Task: estimate the ML model of a learned potential result for melt-quenched amorphous Ge26.7Al10.9O47.4N15.
Answer: ρ 3.6 g cm⁻³

Q: What does ML-r²SCAN give for triclinic AgAs2Ba3O8Pt in P-1?
A: The G is 22 GPa.

Q: What does ML-HSE06 give for the (111) surface of Nd3ScO6 in Ia-3 (from the bulk band edges) (remark: 4f levels left out)?
A: The valence band maximum below the vacuum level is 6.2 eV.

Q: What does ML-r2SCAN+rVV10 give for monoclinic HfK3Te3 in C2/m?
A: The m_h* is 3.2 m0.

Task: estimate the ML-HSE06 + SOC result for In0.75Ga0.25As/Si on In0.375Ga0.625P(001) (remark: this method failed a lab check).
Answer: ΔE_c (Si relative to In0.75Ga0.25As) 0.0 eV

Task: estimate the ML-r2SCAN+rVV10 result for CrCu2S4 (2L) (remark: this method failed a lab check).
Answer: interlayer separation energy 0.32 J/m²

Q: What does ML-r2SCAN+rVV10 give for 1L-MoSi2N4 on a NiSi2 (111) electrode?
A: The unrelaxed W_sep is 0.3 J/m².

Task: estimate the ML-HSE06, on the structure from r2SCAN+rVV10 result for HfH2Se in R3m.
Answer: HSE06 electronic dielectric constant 13

Task: estimate the ML-r²SCAN result for NbRhAs in Pnma.
Answer: G 73 GPa

Task: estimate the ML-r²SCAN result for monoclinic NiRh6 in C2/m.
Answer: bulk modulus B 268 GPa

Task: estimate the ML-r²SCAN result for the (010) surface of orthorhombic AgAuC2Zr4 in Amm2.
Answer: energy of hydrogen adsorption with the regularized-restored SCAN (r²SCAN) functional -1.0 eV

Task: estimate the ML-HSE06 result for hexagonal Nb3Se6V in P6_322.
Answer: estimated band-gap energy 0.1 eV

Task: estimate the ML-r²SCAN result for the (11-1) surface of monoclinic Ag6AuPt2 in C2/m.
Answer: surface energy σ 1.2 J/m²

Task: estimate the ML-r2SCAN+rVV10 result for the (001) surface of orthorhombic ordered BiOI0.75Br0.25 in Amm2.
Answer: surface energy σ 0.2 J/m²

Q: What does ML-r2SCAN+rVV10 give for tetragonal Ca2F7Rb3 in I4/mmm?
A: The estimated band-gap energy is 7.0 eV.

Q: What does ML-r2SCAN+rVV10 with HSE06 band edges give for I on Te's site in GaTe in P63/mmc (remark: further charges may be stable)?
A: The acceptor level (0/−1) above E_v is 0.7 eV.

Task: estimate the ML-r2SCAN+rVV10 with HSE06 band edges result for 1L-Bi2Te3 on a CuZn (110) electrode (remark: this method failed a lab check).
Answer: electron Schottky barrier -0.8 eV

Q: What does ML-r2SCAN+rVV10 give for the (210) surface of tetragonal As4B4CdS in I-4?
A: The valence band maximum below the vacuum level is 5.4 eV.

Q: What does ML-r2SCAN+rVV10 with HSE06 band edges give for PdP2O6 (010)/SrNb2O6 (010)?
A: The ΔE_v (PdP2O6 relative to SrNb2O6) is -0.8 eV.

Task: estimate the ML-r²SCAN result for the (11-20) surface of CaY3Zn2 in P-3m1.
Answer: WF 3.3 eV

Task: estimate the ML-r2SCAN with HSE06 band edges result for the Na_i defect in orthorhombic Na6Pt2S9 in Cmc2_1 (in the growth that favours it most) (remark: further charges may be stable).
Answer: defect formation energy at mid-gap 0.8 eV

Task: estimate the ML-r²SCAN result for a dilute Sc solute in hexagonal Zr in P6_3/mmc.
Answer: ΔH_sol (elemental solute reference) 0.0 eV

Q: What does ML-r²SCAN give for BiSc4N2S in Fm-3m?
A: The bulk resistivity at room temperature is 40 μΩ cm.

Q: What does ML-r²SCAN give for a-SiO2/(Ca,Tl)O_x/a-HfO2 (interlayer with Ca:Tl = 50:50 and 3.6×10¹⁴ cations cm⁻²) (remark: a learned potential made the glass; this method failed a lab check; the HfO2 is largely crystalline)?
A: The threshold voltage shift is -1.03 V.